However they are worded, all statements below give machine-learned estimates of the named method's results, not calculations or measurements. Some random noise has been added.

What does surrogate r2SCAN+rVV10 give for the relaxed interfacial work of separation of Pb(001) bonded to MnP-type NiSi(011) with 8.1 atoms/nm² of B in between (remark: this method has passed no lab check, and failed one on pairs that react)? about 0.92 J/m².
The surrogate HSE06 prediction for the total binding energy (fully separated minus clustered, neutral charge states throughout) of a cluster of two Mg and one Bi substituted next to a vacancy in germanium is about 4.1 eV.
For a system consisting of Zn on a host lattice site adjacent to the Fe_Ge substitutional defect in Ge, the surrogate HSE06 neutral-state binding energy is 0.2 eV.
Surrogate r2SCAN predicts the segregation energy (energy change on moving the dopant from inside the semiconductor to its most stable interface site) for the Pt interstitial at the boundary between Ge(111) and a film of Ni3Ge (remark: an idealized interface) to be -1.31 eV.
Going by surrogate HSE06, the binding energy (cost of moving the two defects far apart, all species neutral) for a single F interstitial paired with Hf at a site normally held by Ce at nearest-neighbour distance in CeO2 (Fm-3m) should be 2.8 eV.
For the first-neighbour pair formed by the Pd_i defect and one Co atom in place of a host B atom in cubic BN, the pair binding energy (neutral charge states, negative if unbound) expected from surrogate HSE06 is 2.3 eV.
When substitutional Co on the Ge site adjacent to a single N interstitial in Ge (Fd-3m) is treated with surrogate HSE06, the binding energy (neutral pair relative to its separate neutral parts, positive if bound) is about 1.7 eV.
The surrogate r2SCAN result for the relaxed interfacial work of separation of the In(101)/TaN-ended ε-Fe2N-type Ta2N(11-21) interface with 5.9 O atoms per square nanometre (remark: not checked against measurements) is 0.5 J/m².
When substitutional Bi on the As site as a nearest neighbour of Cl at an interstitial site in In0.5Ga0.5As, with In and Ga in alternate (001) planes (the real alloy is mostly random) is treated with surrogate HSE06, the pairing energy (isolated neutral defects minus neutral pair, positive if bound) is 0.2 eV.
Within the surrogate HSE06 approximation, the binding energy (separated minus paired, all defects neutral) for the nearest-neighbour configuration of Ag at a site normally held by Zr and substitutional Mo on the Zr site in ZrO2 (P21/c) takes the value about 2.4 eV.
Result for interstitial Ti and the Nb_i defect side by side in TiO2 (P42/mnm), surrogate HSE06 level, neutral-state binding energy: about -0.8 eV.
Note that the surrogate r2SCAN segregation energy per atom (most stable interface position minus a position inside the semiconductor) for Ga on the Si sublattice at the interface of Sc3Si5 on Si(001) (remark: an idealized interface) is -1.4 eV.
The surrogate HSE06 prediction for the pairing energy (isolated neutral defects minus neutral pair, positive if bound) of the N interstitial next to Cr at an interstitial site in wurtzite ZnO is 4.71 eV.
Question: For the W interstitial held at a dopant-vacancy complex of composition Mg2V in Ge (remark: all defects neutral), what is the interstitial-to-cluster binding energy in surrogate HSE06? Answer: about 2.39 eV.
In the case of Sn(100) on β-gallia-type Ga2O3(100) with Cl at an areal density of 6.5 nm^-2 between them (remark: this method failed a lab check: a work of adhesion's change between two substrates), the relaxed work of adhesion from surrogate r2SCAN+rVV10 is 0.22 J/m2.
Modelling a single Al interstitial at the interface of amorphous Y2Zr2O7 on Si3Ge(001) (remark: an idealized interface; a learned potential made the glass) with surrogate r2SCAN, one finds that the segregation energy (final minus initial energy as the dopant leaves the semiconductor interior for the best interface site) is about -1.63 eV.
The surrogate HSE06 functional places the binding energy (drop in energy from two distant neutral defects to one neutral pair) for Ga at a site normally held by Si and the O monovacancy side by side in HfSiO4 (I41/amd) at about 4.4 eV.
Within the surrogate HSE06 approximation, the pair binding energy (neutral charge states, negative if unbound) for the defect formed when the Sr vacancy captures interstitial Zr in tetragonal SrTiO3 takes the value about 8.35 eV.
